Estimates from a network trained on simulations (not first-principles results).

Calculations on SmP₅O₁₄ (space group Aem2, No. 39) with ML-DFT (r2SCAN) yield an electron effective mass of 0.6 mₑ.